Machine-learning estimates for known or invented materials

Calculations on amorphous Al47B33Si20 oxynitride with 41% N with ML-r2SCAN+rVV10 (remark: a learned potential made the glass) yield a mass per unit volume of 2.72 g/cm^3. Calculations on amorphous Co22B33Fe30Mo15 with ML-DFT-r2SCAN (remark: a learned potential made the glass) yield a mass per unit volume of 7.88 g/cm^3. With ML-DFT-r2SCAN, we obtain for melt-quenched amorphous Co68Cr15Y17 (remark: a learned potential made the glass) a mass per unit volume of 7.23 g/cm^3. With ML-r2SCAN+rVV10, we obtain for glassy S8Te70Zr22 (remark: a learned potential made the glass) a mass per unit volume of 5.33 g/cm^3. Calculations on glassy Ta2O5-Al2O3 (37 mol% Al2O3, balance Ta2O5) with ML-r2SCAN+rVV10 (remark: a learned potential made the glass) yield a mass per unit volume of 6.37 g/cm^3. With ML-DFT-r2SCAN, we obtain for melt-quenched amorphous Co38Cu14Ni9P39 (remark: a learned potential made the glass) a mass per unit volume of 6.91 g/cm^3. Calculations on glassy SiO2-CaO-B2O3 (32.6 mol% CaO and 5.3 mol% B2O3, balance SiO2) with ML-r2SCAN+rVV10 (remark: a learned potential made the glass) yield a mass per unit volume of 2.57 g/cm^3. With ML-r2SCAN+rVV10, we obtain for amorphous Ge50In15Se21Te14 (remark: a learned potential made the glass) a mass per unit volume of 5.43 g/cm^3.